ML estimates for real and hypothetical materials (not first-principles results):

[ML-HSE06 hybrid DFT] Cl4 Cs1 La1 (space group P-1): estimated band-gap energy = 5.94 eV
[ML-HSE06 hybrid DFT] Mn4 Ni8 O1 S11 (space group P63mc): estimated band-gap energy = 0.91 eV
[ML-HSE06 hybrid DFT] B2 Ge1 O13 P4 Si1 (space group P1): estimated band-gap energy = 5.28 eV
[ML-HSE06 hybrid DFT] La3Ce3Zr2Cu10S6O14 (space group C2/m): estimated band-gap energy = 1.76 eV
[ML-HSE06 hybrid DFT] Al1 Fe1 O6 Rh2 (space group P-6m2): estimated band-gap energy = 2.26 eV
[ML-DD-r2SCANH with spin-orbit coupling] Ag2 Au1 Ir1 S4 (space group Pbam): estimated band-gap energy = 1.24 eV
[ML-DD-r2SCANH with spin-orbit coupling] Cs2 Ge1 Te3 (space group C2/m): estimated band-gap energy = 2.01 eV
[ML-GW (G₀W₀@HSE06)] As2 Hg1 Sn1 (space group I-42d): estimated band-gap energy = 0.00 eV
[ML-HSE06 hybrid DFT] Ag2 Ir4 O7 (space group I41cd): estimated band-gap energy = 0.87 eV
[ML-HSE06 hybrid DFT] CoTaF6 (space group I4/mmm): estimated band-gap energy = 2.93 eV
[ML-DD-r2SCANH with spin-orbit coupling] ScAl2N3 (space group P63mc): estimated band-gap energy = 4.64 eV
[ML-HSE06 hybrid DFT] Ba2Sr2Ta2O9 (space group F-43m): estimated band-gap energy = 4.88 eV
[ML-HSE06 hybrid DFT] Co3 O8 Y2 (space group C2/m): estimated band-gap energy = 2.66 eV
[ML-HSE06 hybrid DFT] MnHo2Se4 (space group Fd-3m) (remark: 4f levels left out): estimated band-gap energy = 2.17 eV
[ML-HSE06 hybrid DFT] F12 Ga1 P2 Y1 (space group P21/c): estimated band-gap energy = 6.88 eV
[ML-HSE06 hybrid DFT] Hf2In2Ga6SiN12 (space group Pmn21): estimated band-gap energy = 2.94 eV
[ML-DD-r2SCANH with spin-orbit coupling] V2O5 (space group P-1): estimated band-gap energy = 3.26 eV
[ML-HSE06 hybrid DFT] AuAlTe (space group P21/c): estimated band-gap energy = 0.70 eV
[ML-GW (G₀W₀@HSE06)] Ag1 Cr1 Hf1 Se4 (space group Imma): estimated band-gap energy = 1.35 eV
[ML-HSE06 hybrid DFT] Ba3 Po2 Te1 (space group P-3m1): estimated band-gap energy = 2.10 eV
[ML-HSE06 hybrid DFT] As1 F6 Fr2 Rb1 (space group Fm-3m): estimated band-gap energy = 5.77 eV
[ML-GW (G₀W₀@r2SCAN)] Au3 La3 Si4 (space group I-43d): estimated band-gap energy = 0.55 eV
[ML-HSE06 hybrid DFT] Bi1 Ca2 Na3 O6 (space group Cmcm): estimated band-gap energy = 3.21 eV
[ML-HSEsol] Cr1 Cu8 In7 Nb8 P8 (space group C2): estimated band-gap energy = 0.00 eV